# Surrogate-model predictions for known or invented materials

At the ML model of a dielectric-dependent hybrid + spin-orbit coupling level, the interface of SrZrxSn1−xO3 (x = 0.5) with SrSnO3, (001) orientation, at the in-plane lattice constant of BaTiO3 (remark: this method failed a lab check) shows an electron barrier from the first layer into the second of -2.45 eV.